ML estimates for real and hypothetical materials (not simulated directly)

With ML-DFT (r2SCAN), we obtain for CaMg₃N₄Pt₂ (P1, #1) a universal anisotropic index of 1.23.
With ML-DFT (r2SCAN), we obtain for Ca₂Co₄GeSn₃ (P-4m2, #115) a Fermi-level DOS including spin-orbit effects of 0.585 per eV per atom.